{"formula": "BiNi on amorphous ZrO2 with 2 O/nm² between them", "xc": "ML-r2SCAN meta-GGA", "remark": "a learned potential made the glass; this method failed a lab check", "effective workfunction Φ_eff [eV]": 4.63}
{"formula": "NbO(VO4)", "sg": "Cc", "xc": "ML-r2SCAN meta-GGA", "hole effective mass m_h* [mₑ]": 2.83}
{"formula": "Ti2ON", "sg": "I41/amd", "case": "(001) surface", "xc": "ML-r2SCAN meta-GGA", "work function φ [eV]": 2.43}
{"formula": "non-crystalline Si–Y–Sr–O (29.1 at.% Si, 3.5 at.% Y, 2.1 at.% Sr and 65.4 at.% O)", "xc": "ML-HSE06 hybrid DFT", "remark": "a learned potential made the glass", "predicted bandgap with tail states [eV]": 5.84}
{"formula": "Ba3Y4W3O18", "sg": "P2_1/c", "xc": "ML-r2SCAN meta-GGA", "ion-clamped dielectric constant (r²SCAN)": 4.34}
{"formula": "Y2RuAl3", "sg": "R-3m", "xc": "ML-r2SCAN meta-GGA", "intraband plasma frequency [eV]": 4.06}
{"formula": "Fm-3m Pt(111)/P4/mmm FeNi(101) interface, fit 2", "xc": "ML-r2SCAN+rVV10", "remark": "this method failed a lab check", "interfacial work of separation [J m⁻²]": 4.79}
{"formula": "CaMgSbI", "sg": "Pm", "xc": "ML-HSE06 with spin-orbit coupling where it matters, averaged at 300 K, over all directions", "avg. m_h* at the HSE06 level [mₑ]": 0.58}